Formula	Space group	Theory	Bulk resistivity at room temperature [micro-ohm cm]
LaMn10Si2	Immm	ML-DFT (r2SCAN)	132
Gd4ZnN2	Cmcm	ML-DFT (r2SCAN)	91